Machine-learning estimates, not calculations

## GaN, mobile interstitial Re in the +4 charge state, wurtzite
surrogate r2SCAN results
migration energy: 1.73 eV

## rutile TiO2, Mo on the Ti sublattice and one Mg atom in place of a host Ti atom side by side
estimated HSE06 results
fixed-charge binding energy for Mg_Ti(-2) + Mo_Ti(+1) → Mg_Ti–Mo_Ti(-1): 0.21 eV

## 4H-SiC, single B atom replacing C paired with one F atom in an interstitial position at nearest-neighbour distance
surrogate HSE06 results
remark: shallow levels aren't counted
+2/+1 thermodynamic level (from VBM): 0.33 eV

## diamond, beryllium replacing a carbon atom next to a beryllium atom occupying a carbon site
ML-estimated HSE06 results
charge-neutral pair binding energy: 4.23 eV

## c-Si, Be-on-Si substitution with Be at a site normally held by Si as its nearest neighbour
ML-estimated HSE06 results
remark: shallow levels aren't counted
E(-2/-3) − E_VBM: 0.7 eV

## zinc-blende SiGe in F-43m, bismuth atom occupying a germanium site beside boron in place of one silicon atom, an ordered alloy
surrogate HSE06 results
neutral binding energy: 1.66 eV

## m-HfO2, As on O's site next to Cd on Hf's site
ML-predicted HSE06 results
energy lowering upon pairing, As_O(+5) + Cd_Hf(-2) → As_O–Cd_Hf(+3): 3.77 eV

## β-Ga2O3, As_Ga-Cl_i pair
ML-estimated HSE06 results
binding energy of the complex formed via As_Ga(+1) + Cl_i(0) → As_Ga–Cl_i(+1): 0.75 eV